Estimates for ideal, clean interfaces

crystal, method, remark, ideal work of separation [J/m^2]
P-6m2 InSe(0001) on Fm-3m Tl2PtCl6(111), estimated r²SCAN+rVV10, -, 0.26
NaTl-type LiGa (100)/orthorhombic BiTi8O7 (010) stack, estimated r²SCAN+rVV10, -, 1.29
β-Ta2N (11-2-1)/hexagonal Ru (0001) stack, estimated r²SCAN+rVV10, -, 4.91
tetragonal ZnSnP2 (110)/cubic Rb2Se (110) stack, estimated r²SCAN+rVV10, -, 0.72
cubic YMg (110)/cubic SiGe (110) stack, estimated r²SCAN+rVV10, this method failed a lab check: work of separation, 2.84
tetragonal Ni3P (101)/chalcopyrite MgGeP2 (110) stack, estimated r²SCAN+rVV10, this method failed a lab check: work of separation, 2.18
cubic ScAl3 (100)/orthorhombic CsPbBr3 (010) stack, estimated r²SCAN+rVV10, this method failed a lab check: work of separation, 0.96
tetragonal VNi3 (112)/fcc Au (100) stack, estimated r²SCAN+rVV10, -, 3.47
Pm-3m YAg(100) on Fm-3m SrPo(100), estimated r²SCAN+rVV10, this method failed a lab check: work of separation, 0.95
Ni(111) on Nb2O5(100) (B-type pentoxide structure), estimated r²SCAN+rVV10, this method failed a lab check: a work of adhesion's change between two substrates, 1.33
B2 HoRh (111)/cubic MgAu (111) stack, estimated r²SCAN+rVV10, -, 3.18
tetragonal Sn (100)/γ′-Cu3Al (001) stack, estimated r²SCAN+rVV10, -, 1.77
orthorhombic Cu2SnTe3 (101)/hexagonal WN (0001) stack, estimated r²SCAN+rVV10, -, 2.45
zinc-blende AlSb (100)/chalcopyrite CuInTe2 (001) stack, estimated r²SCAN+rVV10, -, 1.92
rhombohedral RbNdS2 (10-14)/orthorhombic BaMgF4 (010) stack, estimated r²SCAN+rVV10, -, 0.66
orthorhombic NiGe (101)/AlB2-type YSi2 (11-20) stack, estimated r²SCAN+rVV10, -, 2.43
orthorhombic BaPdS2 (110)/hexagonal SrAs (10-10) stack, estimated r²SCAN+rVV10, -, 0.75
tetragonal TaO2 (110)/orthorhombic Ag2SiO3 (010) stack, estimated r²SCAN+rVV10, this method failed a lab check: work of separation, 1.66
AgMg (110) on γ-LiAlO2-type LiAlO2 (100), estimated r²SCAN+rVV10, this method failed a lab check: a work of adhesion's change between two substrates, 0.47
trigonal Ni2In3 (10-10)/orthorhombic TiGe2 (010) stack, estimated r²SCAN+rVV10, -, 2.38
NaTl-type LiGa (111)/fcc Pt (111) stack, estimated r²SCAN+rVV10, -, 2.73
cubic Nb3Pt (110)/trigonal HfTe2 (0001) stack, estimated r²SCAN+rVV10, -, 1.67
monoclinic CuAl (10-1)/rhombohedral Y2C (10-14) stack, estimated r²SCAN+rVV10, -, 2.5
cubic Mo3Si (100)/rhombohedral AgScO2 (01-12) stack, estimated r²SCAN+rVV10, this method failed a lab check: work of separation, 1.84
monoclinic Al2Ge2O7 (100)/cubic C (100) stack, estimated r²SCAN+rVV10, -, 2.27
hexagonal Hf (0001)/orthorhombic SrHfO3 (101) stack, estimated r²SCAN+rVV10, this method failed a lab check: work of separation, 1.93
P-6m2 MoP(0001) on Pnma Ni2Si(101), estimated r²SCAN+rVV10, -, 4.85
tetragonal Sn (101)/rhombohedral Fe2O3 (10-11) stack, estimated r²SCAN+rVV10, this method failed a lab check: work of separation, 1.19
I-42d CuAlS2(101) on P42/mnm SnO2(110), estimated r²SCAN+rVV10, -, 0.84
cubic MgAg (110)/cubic SrMg (110) stack, estimated r²SCAN+rVV10, -, 1.45
hexagonal HfB2 (0001)/cubic Ge (110) stack, estimated r²SCAN+rVV10, this method failed a lab check: work of separation, 3.64
Ta (110) on delafossite-type PdCoO2 (01−11), estimated r²SCAN+rVV10, "this method has passed no lab check, and failed one on pairs that react", 4.41